## a-SnLaSiOx (Sn:La:Si = 70:17:13)
ML-r²SCAN+rVV10 results
remark: a learned potential made the glass
ΔE_f: -2.21 eV per atom

## a-Ga-Zn-In-O (cation ratio Ga:Zn:In = 53:30:17)
ML-r²SCAN+rVV10 results
remark: a learned potential made the glass
ΔE_f: -1.85 eV per atom

## amorphous Si42P37B11Mg10 oxynitride with 11% N
ML-r²SCAN+rVV10 results
remark: a learned potential made the glass
ΔE_f: -2.50 eV per atom

## a-TiHfPbOx (Ti:Hf:Pb = 42:32:26)
ML-r²SCAN+rVV10 results
remark: a learned potential made the glass
ΔE_f: -3.09 eV per atom

## amorphous In71Cu22Sn7 oxide
ML-r²SCAN+rVV10 results
remark: a learned potential made the glass
ΔE_f: -1.68 eV per atom

## a-NbHfTaTiOx (Nb:Hf:Ta:Ti = 54:20:17:9)
ML-r²SCAN+rVV10 results
remark: a learned potential made the glass
ΔE_f: -3.07 eV per atom

## amorphous La54Ca29Fe17 oxide
ML-r²SCAN+rVV10 results
remark: a learned potential made the glass
ΔE_f: -3.27 eV per atom

## a-HfBaSiZrOx (Hf:Ba:Si:Zr = 43:22:19:16)
ML-r²SCAN+rVV10 results
remark: a learned potential made the glass
ΔE_f: -3.51 eV per atom

## Fe–Al–B metallic glass (68 at.% Fe, 14 at.% Al and 18 at.% B)
ML-r2SCAN results
remark: a learned potential made the glass
ΔE_f: -0.02 eV per atom

## amorphous Si58Mg33Y9 oxynitride with 46% N
ML-r²SCAN+rVV10 results
remark: a learned potential made the glass
ΔE_f: -2.18 eV per atom

## a-SiBaLaOx (Si:Ba:La = 69:21:10)
ML-r²SCAN+rVV10 results
remark: a learned potential made the glass
ΔE_f: -3.17 eV per atom

## amorphous Ti40Zr31Si29 oxide
ML-r²SCAN+rVV10 results
remark: a learned potential made the glass
ΔE_f: -3.29 eV per atom

## a-SiAlPbOx (Si:Al:Pb = 51:44:5)
ML-r²SCAN+rVV10 results
remark: a learned potential made the glass
ΔE_f: -2.99 eV per atom

## amorphous Ta66Al14La13Zr7 oxide
ML-r²SCAN+rVV10 results
remark: a learned potential made the glass
ΔE_f: -3.21 eV per atom

## a-Si-Al-O-N (cation ratio Si:Al = 81:19, N/(N+O) = 0.66)
ML-r²SCAN+rVV10 results
remark: a learned potential made the glass
ΔE_f: -1.68 eV per atom

## a-Ga–B–N–H (5 at.% Ga, 56 at.% B, 17 at.% N and 22 at.% H, 2.294 g/cc)
ML-r²SCAN+rVV10 results
remark: a learned potential made the glass
ΔE_f: -0.21 eV per atom

## amorphous Cu58Ti42 oxide
ML-r²SCAN+rVV10 results
remark: a learned potential made the glass
ΔE_f: -2.29 eV per atom

## a-SnKHfGaOx (Sn:K:Hf:Ga = 70:16:9:5)
ML-r²SCAN+rVV10 results
remark: a learned potential made the glass
ΔE_f: -1.97 eV per atom

## a-SiYBOx (Si:Y:B = 49:36:15)
ML-r²SCAN+rVV10 results
remark: a learned potential made the glass
ΔE_f: -3.24 eV per atom

## amorphous gallium titanium oxide (Ti/(Ga+Ti) = 0.06)
ML-r²SCAN+rVV10 results
remark: a learned potential made the glass
ΔE_f: -2.09 eV per atom

## a-ScTiLaOx (Sc:Ti:La = 46:28:26)
ML-r²SCAN+rVV10 results
remark: a learned potential made the glass
ΔE_f: -3.68 eV per atom

## a-Al-Hf-O-N (cation ratio Al:Hf = 69:31, N/(N+O) = 0.31)
ML-r²SCAN+rVV10 results
remark: a learned potential made the glass
ΔE_f: -2.73 eV per atom

## a-Si-B-O-N (cation ratio Si:B = 68:32, N/(N+O) = 0.39)
ML-r²SCAN+rVV10 results
remark: a learned potential made the glass
ΔE_f: -2.03 eV per atom

## a-La-Si-P-O-N (cation ratio La:Si:P = 46:34:20, N/(N+O) = 0.12)
ML-r²SCAN+rVV10 results
remark: a learned potential made the glass
ΔE_f: -3.09 eV per atom

## a-B-Hf-O-N (cation ratio B:Hf = 51:49, N/(N+O) = 0.64)
ML-r²SCAN+rVV10 results
remark: a learned potential made the glass
ΔE_f: -1.95 eV per atom

## amorphous Ta40N51Bi9
ML-r2SCAN results
remark: a learned potential made the glass
ΔE_f: -0.83 eV per atom

## a-WAlOx (W:Al = 66:34)
ML-r²SCAN+rVV10 results
remark: a learned potential made the glass
ΔE_f: -2.47 eV per atom

## a-Ge–As–P–Se (12 at.% Ge, 5 at.% As, 23 at.% P and 60 at.% Se)
ML-r²SCAN+rVV10 results
remark: a learned potential made the glass
ΔE_f: -0.07 eV per atom

## a-As–C–H (55 at.% As, 42 at.% C and 3 at.% H, 2.506 g/cc)
ML-r²SCAN+rVV10 results
remark: a learned potential made the glass
ΔE_f: 0.35 eV per atom

## amorphous La68K28Zr4 oxide
ML-r²SCAN+rVV10 results
remark: a learned potential made the glass
ΔE_f: -3.29 eV per atom

## a-Ge–Sb–Te–S (22 at.% Ge, 4 at.% Sb, 69 at.% Te and 5 at.% S)
ML-r²SCAN+rVV10 results
remark: a learned potential made the glass
ΔE_f: 0.05 eV per atom

## a-Mn–Sb–H (26 at.% Mn, 33 at.% Sb and 41 at.% H, 1.384 g/cc)
ML-r²SCAN+rVV10 results
remark: a learned potential made the glass
ΔE_f: 0.02 eV per atom